These calculated values have been blurred a little, so none is exact

At the approximate HSE06 level, Ge in place of one Zr atom paired with a Ti_Zr substitution in monoclinic ZrO2 (remark: the host may rearrange around Ge_Zr–Ti_Zr(+2)) shows a location of ε(+2/+1) above the valence band edge of 0.41 eV. According to approximate HSE06, a Si atom occupying a Hf site beside a Si atom occupying a Hf site in monoclinic HfO2 (remark: some electrons of Si_Hf–Si_Hf(-4) may be the host's own; Si_Hf–Si_Hf(-4) may not be converged) has a -2/-4 charge-state transition energy above the VBM of 5.77 eV. At the approximate HSE06 level, substitutional yttrium on the aluminum sublattice in alpha-Al2O3 shows a thermodynamic charge transition level (+1/0) from the valence band of 0.43 eV. According to approximate HSE06, B on Si's site next to C on Si's site in α-quartz SiO2 has a (0/-1) level measured from the valence band maximum of 3.37 eV. According to approximate HSE06, S on C's site next to a vacancy of C in 4H-SiC has a +2/+1 level, VBM-referenced of 1.15 eV. At the approximate HSE06 level, a Ti atom occupying a Si site in β-Si3N4 shows a transition level above valence band (-1/-2) of 5.36 eV. According to approximate HSE06, the P_N substitutional defect with substitutional Sc on the Ga site as its nearest neighbour in wurtzite GaN has a location of ε(+1/0) above the valence band edge of 0.64 eV. According to approximate HSE06, the nearest-neighbour pair of the Bi_Si substitutional defect and one Bi atom in place of a host Si atom in Si-I has a position of the +2/+1 level above the VBM of 0.38 eV. At the approximate HSE06 level, Y on Hf's site next to Y on Hf's site in Hf0.5Zr0.5O2 in hafnia's polar orthorhombic form, with Hf and Zr in alternate (001) planes shows a position of the 0/-2 level above the VBM of 0.39 eV. According to approximate HSE06, the N_C-Si_C complex in C [Fd-3m] has an energy of the 0/-1 transition above the valence band top of 4.46 eV. At the approximate HSE06 level, a nearest-neighbor pair of a V_Mg vacancy and a Sc_Mg substitution in rock-salt MgO shows a +1/0 thermodynamic level (from VBM) of 0.93 eV. At the approximate HSE06 level, the nearest-neighbour configuration of P occupying one Ge site and the O_i defect in zinc-blende SiGe [F-43m] (an ordered alloy) shows a transition level above valence band (+1/-1) of 1.17 eV.